# Predictions of a model fitted to DFT for real and hypothetical materials (not calculations)

We ran ML-r2SCAN+rVV10 on glassy ZrPON (30 at.% Zr, 5.3 at.% P, 47.9 at.% O and 16.8 at.% N) (remark: a learned potential made the glass) and found that its Young's modulus is 135 GPa.
We ran ML-r²SCAN on a neutral Si vacancy defect (VSi) in Ag3 La5 Pd1 Si3 in I4mm, #107 (Si-rich conditions) and found that its energy of formation is 2.1 eV.
We ran ML-r²SCAN on Ba1 O4 W1 in Fm3̄m, #225 and found that its r2SCAN high-frequency relative permittivity is 2.9.
We ran ML-r²SCAN on Al1 Ba8 Ge3 Si2 in R3̄m, #166 and found that its estimated band-gap energy is 0.0 eV.